Estimated by a model fitted to DFT

ML-predicted r2SCAN gives migration of the Se_Si–V_Si pair in NiSi (Pnma) (orthorhombic) a migration barrier of 1.65 eV.

ML-predicted HSE06 gives migration of the Ti interstitial in In₂O₃ (Ia3̄) (bixbyite, 3+ charge state) a migration barrier of 1.45 eV.

ML-predicted r2SCAN gives migration of the As interstitial in ZrO₂ (P2₁/c) (monoclinic, 1+ charge state) a migration barrier of 2.73 eV.

estimated r2SCAN gives migration of the B interstitial in GaSb (1- charge state) a migration barrier of 0.64 eV.